Estimates, from a fitted model

For each compound: ML-estimated Hill shear modulus [GPa]; ML-estimated Vickers hardness H_V [GPa]; ML-estimated thermal conductivity [W/(m K)]
MgO₄Yb₂, 69 9.2 4.7
TiMoFe (space group P63/mmc), 79 8.9 22
F₆FeK₃, 17 1.55 2.1
aluminum difluoride, 21 4.53 4.7
F₄MgNa₂, 32 1.92 4.9
ScTaZn2O6, 78 9.4 3.5
Fe₄Ge₃LaP₉, 100 9.9 5.0
As₄EuFe₄Na, 34 4.18 2.2
Ge₂H₆O, 6.8 1.47 3.9
Ba₀.₉₂Cr₄Sb₁.₆Sn₁₀.₄, 31 2.63 3.1
B₂CIr₂Pr, 77 11.5 18
Y2InP3, 42 5.8 2.7
Ca₃F₁₁Pd₂Rb, 28 3.22 2.0
Ga₀.₈₆₄₈In₀.₀₅₅₂O, 45 7.6 6.2
GeHfIr, 90 7.1 6.5
CuInMnSe₃, 18 1.85 1.7
MgV₂ (space group #227), 42 3.46 16
NZn₃, 45 3.72 19
Al₄Cs₇F₁₉, 13 1.46 1.2
LaB₀.₇₀₅Ge₀.₂₃₅ (space group #225), 38 5.2 4.4
BiMnS, 19 1.29 2.7
Ti6SiCoP4 (space group P63/mmc), 100 9.6 10
C₂Fe₃, 100 13.2 14
scandium tantalate (space group #136), 100 9.5 8
AsCZr₂, 100 8.7 18
Al₂BaO₇Sm₂, 100 11.4 3.2
BGeRu₂Tb, 75 8.4 14
C₃RuTa₄, 150 11.2 22
As₆Ca₅Sn₂, 31 3.25 1.5
AsIn₂O₄, 32 4.69 2.5
FeNdSn₃, 34 2.68 9
H₁₀KY₃, 36 4.18 4.3